formula, symmetry, functional, resistivity ρ at 300 K [micro-ohm cm]
HfAg3, Fm-3m, ML-DFT (r2SCAN), 18
Hf3ScN, Cmcm, ML-DFT (r2SCAN), 62
Sc3TiGa2Si6, I4mm, ML-DFT (r2SCAN), 22
La4P2Br3, P-3m1, ML-DFT (r2SCAN), 77
YCu8Ag3, R3m, ML-DFT (r2SCAN), 16
Hf2Hg5SeS, P-3m1, ML-DFT (PBEsol), 45
NiIrGe2, R-3m, ML-DFT (r2SCAN), 16
In17Sn12, I-43m, ML-DFT (r2SCAN), 70
ZrNi4Sb2, P63/mcm, ML-DFT (r2SCAN), 49
TiWIr6, I4/m, ML-DFT (r2SCAN), 17
LiMgHfAl, F-43m, ML-DFT (r2SCAN), 25
Ca7B2, P63/m, ML-DFT (r2SCAN), 36